Output of a DFT surrogate for real and hypothetical materials (not simulated directly)

1. La₂P₇H₃Pb₂O₂₀ (space group P1̄), neutral O vacancy (V_O), O-rich chemical potentials: ML-r2SCAN energy of formation 4.0 eV
2. BiInO2 (space group P63/mmc), neutral In vacancy, In-rich: ML-r²SCAN+rVV10 energy of formation 3.2 eV
3. cadmium peroxide (CdO₂) (space group Pa3̄), neutral O vacancy (V_O), O-rich chemical potentials: ML-r2SCAN energy of formation 0.5 eV
4. SrSc3FeSi2NiO12 (space group Pbcn), neutral O vacancy, O-rich: ML-r2SCAN energy of formation 4.7 eV
5. Al₁₇O₂₁N₃ (space group P1), neutral O vacancy (V_O), O-rich chemical potentials: ML-r2SCAN energy of formation 6.8 eV
6. TiVWRe (space group Pmmm), neutral W vacancy (Vac_W), W-rich chemical potentials: ML-r2SCAN energy of formation 3.5 eV
7. Zn2Sn2As3P (space group C2), neutral As vacancy, As-rich: ML-r2SCAN energy of formation 1.9 eV
8. MgZnS₂O₈ (space group P2/c), neutral O vacancy (V_O), O-rich chemical potentials: ML-r2SCAN energy of formation 2.7 eV
9. RbAgTe (space group Pnma), neutral Ag vacancy, Ag-rich: ML-r²SCAN+rVV10 energy of formation 0.3 eV
10. La2Ni3Bi2Cl3O6F3 (space group I-43m), neutral F vacancy, F-rich: ML-r²SCAN+U energy of formation 5.7 eV
11. Mg3Zn4Ni6Rh2 (space group R-3m), neutral Zn vacancy, Zn-rich: ML-r2SCAN energy of formation 1.9 eV
12. LiTa₄C₄ (space group I4/m), neutral Ta vacancy (V_Ta), Ta-rich chemical potentials: ML-r2SCAN energy of formation 4.7 eV
13. Ba2Ni2Si (space group R-3m), neutral Ba vacancy, Ba-rich: ML-r2SCAN energy of formation 1.8 eV
14. CsInS₂ (space group C2/c), neutral Cs vacancy (V_Cs), Cs-rich chemical potentials: ML-r²SCAN+rVV10 energy of formation 4.5 eV
15. La₂Te₂S (space group Cmc2₁), neutral S vacancy (V_S), S-rich chemical potentials: ML-r²SCAN+rVV10 energy of formation 4.7 eV
16. Na₅MoO₅ (space group C2/m), neutral O vacancy (V_O), O-rich chemical potentials: ML-r²SCAN+U energy of formation 4.7 eV